tetragonal CsLiZnO2 (space group No. 119) was studied in ML-DFT-r2SCAN, where its static relative permittivity equals 10.8. Within ML-DFT-HSE06, monoclinic SrWO4 (space group No. 12) is found to have a static relative permittivity of 6.16. MoOBr2 (space group C2/c) was studied in ML-r2SCAN and r2SCAN+rVV10, where its static relative permittivity equals 11.3. Within ML-r2SCAN and HSE06, triclinic Sr2Be4AgIrSeO13 (space group No. 2) is found to have a static relative permittivity of 11.5. Within ML-r2SCAN0, triclinic EuGeSbO6 (space group No. 2) is found to have a static relative permittivity of 11.8. Within ML-r2SCAN and HSE06, alpha-Mn2GeO4 is found to have a static relative permittivity of 10.2. trigonal Y6MnSi2O14 (space group No. 143) was studied in ML-r2SCAN and PBEsol+U, where its static relative permittivity equals 15.8. Within ML-DFT-r2SCAN, tetragonal PoAl2S4 (space group No. 82) is found to have a static relative permittivity of 11.9. monoclinic Li23Nb8O32 (space group No. 8) was studied in ML-DFT-r2SCAN, where its static relative permittivity equals 19.4. triclinic Nd2Fe2CuSi2O11 (space group No. 1) was studied in ML-r2SCAN+U, with HSE06's ε∞, where its static relative permittivity equals 13.8. triclinic C26H16N8O4 (space group No. 2) was studied in ML-r2SCAN+rVV10, where its static relative permittivity equals 4.45. Within ML-DFT-r2SCAN, triclinic BaHf6O13 (space group No. 2) is found to have a static relative permittivity of 18.3.